- trigonal NiMnBa<sub>3</sub>O<sub>8</sub> in P3, no. 143: ML-r²SCAN+U bulk modulus 80 GPa
- Ti2NbAsRu3 in R-3: ML-r2SCAN meta-GGA bulk modulus 226 GPa